For the model, KGd(TeO4)2 gets an ML-estimated thermal conductivity of 2.71 W/(m K).
For the model, YbF(FH) (P21/m) gets an ML-estimated thermal conductivity of 2.44 W/(m K).
For the model, Cs4FeBr6 gets an ML-estimated thermal conductivity of 0.61 W/(m K).
For the model, CdSn0.8Si0.2As2 gets an ML-estimated thermal conductivity of 4.70 W/(m K).